Machine-learning estimates, not calculations

Formula & Functional & Remark & Work of separation [J/m²] \\
\hline
Mo(100)/SrTl(100) & surrogate r2SCAN+rVV10 & - & 2.5 \\
P-4m2 HgCdTe2(112) [zincblende (110)] on Fm-3m Li3Sb(110) & surrogate r2SCAN+rVV10 & - & 1.2 \\
Bi$_2$Al$_4$O$_9$(100)/CuGaS$_2$(101) & surrogate r2SCAN+rVV10 & - & 0.7 \\
Mg(0001)/CaCl$_2$(110) & surrogate r2SCAN+rVV10 & this method failed a lab check: work of separation & 0.2 \\